Estimated by a model fitted to DFT

{"compound": "α-Al2O3", "space_group": "R-3c", "system": "(C_{O} + Sc_{Al}) complex", "method": "surrogate HSE06", "E_bind for C_{O}^• + Sc_{Al}^× ⇌ (C_{O}–Sc_{Al})^• (isolated defects minus complex) [eV]": 0.42}
{"compound": "zinc-blende GaAs", "space_group": "F-43m", "system": "Ca on Ga's site next to Mg on Ga's site", "method": "ML-estimated HSE06", "E_bind for Ca_{Ga}′ + Mg_{Ga}′ + 2 h⁺ ⇌ (Ca_{Ga}–Mg_{Ga})^× (isolated defects minus complex) [eV]": 0.06}
{"compound": "4H-SiC", "system": "(Be_{i} + K_{i}) complex", "method": "estimated HSE06", "E_bind for neutral pair from neutral constituents (isolated defects minus complex) [eV]": 0.47}
{"compound": "monoclinic ZrO2", "space_group": "P21/c", "system": "In on Zr's site next to interstitial Cu", "method": "surrogate HSE06", "E_bind for Fermi level at the host's own trapped hole's level (isolated defects minus complex) [eV]": 0.23}
{"compound": "wurtzite GaN", "space_group": "P63mc", "system": "B on Ga's site next to Te on N's site", "method": "ML-estimated HSE06", "E_bind for B_{Ga}^× + Te_{N}^• ⇌ (B_{Ga}–Te_{N})^• (isolated defects minus complex) [eV]": 1.21}
{"compound": "monoclinic HfO2", "system": "(Hf_{O} + Zr_{Hf}) complex", "method": "ML-estimated HSE06", "E_bind for Hf_{O}′ + Zr_{Hf}^× ⇌ (Hf_{O}–Zr_{Hf})′ (isolated defects minus complex) [eV]": 0.43}
{"compound": "cubic In2O3", "system": "(Na_{i} + Ni_{i}) complex", "method": "estimated HSE06", "E_bind for Na_{i}^• + Ni_{i}^× ⇌ (Na_{i}–Ni_{i})^• (isolated defects minus complex) [eV]": 0.13}
{"compound": "α-quartz SiO2", "system": "(Fe_{Si} + C_{i}) complex", "method": "ML-predicted HSE06", "E_bind for Fe_{Si}′ + C_{i}′′ ⇌ (Fe_{Si}–C_{i})′′′ (isolated defects minus complex) [eV]": -0.89}
{"compound": "monoclinic ZrHfO4", "space_group": "Pc", "system": "(Br_{O} + O_{Hf}) complex, an ordered alloy", "method": "surrogate HSE06", "E_bind for Br_{O}^× + O_{Hf}′′′′ ⇌ (Br_{O}–O_{Hf})′′′′ (isolated defects minus complex) [eV]": 2.76}
{"compound": "diamond cubic Si", "space_group": "Fd-3m", "system": "Ag on Si's site next to Pd on Si's site", "method": "ML-estimated HSE06", "E_bind for Ag_{Si}^× + Pd_{Si}^• ⇌ (Ag_{Si}–Pd_{Si})^• (isolated defects minus complex) [eV]": 1.55}
{"compound": "zinc-blende InP", "system": "(F_{P} + Lu_{In}) complex", "method": "surrogate HSE06", "E_bind for F_{P}^• + Lu_{In}^× ⇌ (F_{P}–Lu_{In})^• (isolated defects minus complex) [eV]": 0.58}
{"compound": "monoclinic Ga2O3", "system": "(Fe_{Ga} + Hf_{Ga}) complex", "method": "surrogate HSE06", "E_bind for Fe_{Ga}^× + Hf_{Ga}^• ⇌ (Fe_{Ga}–Hf_{Ga})^• (isolated defects minus complex) [eV]": 0.06}
{"compound": "wurtzite AlN", "space_group": "P6_3mc", "system": "(As_{Al} + N_{i}) complex", "method": "ML-estimated HSE06", "E_bind for As_{Al}^•• + N_{i}^• ⇌ (As_{Al}–N_{i})^••• (isolated defects minus complex) [eV]": -1.42}
{"compound": "wurtzite ZnO", "space_group": "P63mc", "system": "Y on Zn's site next to interstitial Be", "method": "surrogate HSE06", "E_bind for Y_{Zn}^• + Be_{i}^•• + 2 e⁻ ⇌ (Y_{Zn}–Be_{i})^• (isolated defects minus complex) [eV]": -0.42}